yttrium manganese platinum oxide (Y2MnPtO6) (space group P21/c, No. 14), (001) face
functional: ML-r2SCAN
ionization potential (IP): 4.13 eV

glassy Si0.9Ca0.1O1.267N0.422
functional: ML-r2SCAN with HSE06's shift
remark: a learned potential made the glass; this method failed a lab check
predicted Tauc bandgap Eg: 5.62 eV

niobium aluminum carbide (Nb3AlC2) (space group P63/mmc, No. 194), (10-14) face
functional: ML-r2SCAN
vacuum work function: 3.75 eV

TiIr3 on an AlP(001) substrate
functional: ML-r2SCAN
energy per unit interface area: 0.71 J/m2

LiAc3YAgCl14 (space group P3)
functional: ML-r2SCAN+rVV10
electron effective mass m*: 5.9 mₑ

lead lanthanum oxide (Pb2La2O7) (space group Fd-3m, No. 227)
functional: ML-r2SCAN and HSE06
ε(0): 19.1

Sr3SbN (space group Pnma, No. 62)
functional: ML-r2SCAN
ε(0): 23.1

ZnBa6Te2Se5 (space group Fmm2, No. 42), tellurium-on-zinc antisite defect (TeZn)
functional: ML-DD-RSH-CAM
remark: further charges may be stable
(+/0) thermodynamic transition level above the valence band edge: 0.87 eV

AuPt2NiCu18Zn2 (space group P-4m2, No. 115)
functional: ML-r2SCAN
predicted energy band gap: 0.00 eV

BiS2 (bismuth disulfide) (space group C2/m, No. 12), phosphorus substitutional on sulfur (PS)
functional: an ML model of the study of a defect (r2SCAN+rVV10, against HSE06's band edges)
remark: further charges may be stable
formation energy of the defect with the Fermi level at mid-gap, under growth conditions that favour it: 1.91 eV

tetragonal AgYTe2(100)/orthorhombic La4O4Se3(110)
functional: ML-r2SCAN+rVV10 with HSE06 band edges
ΔEv (AgYTe2 relative to La4O4Se3): 0.71 eV

scandium indium selenide (ScInSe3) (space group Cmc21, No. 36), selenium-on-indium antisite defect (SeIn)
functional: ML-r2SCAN+rVV10 with HSE06 band edges
remark: further charges may be stable
(0/-) thermodynamic transition level above the valence band edge: 0.80 eV

Pd3Mg on a ZrO2 substrate
functional: ML-r2SCAN
remark: a learned potential made the glass
work per unit area to separate the interface without relaxation: 1.77 J/m2

Mg6Se5S (space group P63/m, No. 176)
functional: ML-HSE06
high-frequency relative permittivity: 5.38

ZnSeO3 (zinc selenite) (space group Pnma, No. 62), (013) face
functional: ML-r2SCAN+rVV10
ionization potential (IP): 6.92 eV

Rb2CuGe2O6 (space group Fdd2, No. 43)
functional: ML-r2SCAN
remark: without LO-TO splitting
top zone-centre optical mode: 843 cm-1

Mg2SiSe4 (space group I-4, No. 82), interstitial silicon diffusion, ion charge: 2, path: the easiest
functional: ML-r2SCAN on a learned potential's paths
migration energy: 0.82 eV

TaV4Mn5 intermetallic (space group P4/mmm, No. 123)
functional: ML-r2SCAN
compression modulus: 97 GPa

Ni3Cu13 (space group C2/m), (203) surface
functional: ML-r2SCAN+D4
vacuum work function: 4.85 eV

hexagonal AlN(11-20)/SrHg2N2(10-11) [P-3m1], coincidence cell 3
functional: ML-r2SCAN+rVV10 with HSE06 band edges
ΔEv (AlN relative to SrHg2N2): -1.23 eV

(001) Sn8Re4Cd12LaBa3 surface (space group Cm, No. 8)
functional: ML-r2SCAN
surface energy: 0.62 J/m2

calcium thulium sulfide (CaTm2S4) (space group Pnma, No. 62), sulfur-on-thulium antisite defect (STm), in the growth that favours it most
functional: ML-r2SCAN with HSE06 band edges
remark: further charges may be stable
E_form (EF at midgap): 2.01 eV

glassy 66.7GeO2-18In2O3-15.3Y2O3 (mol%)
functional: ML-r2SCAN
remark: a learned potential made the glass
εs: 12.6

glassy Si23B25Te19Se33
functional: ML-r2SCAN+rVV10
remark: a learned potential made the glass
mass density ρm: 3.71 g/cc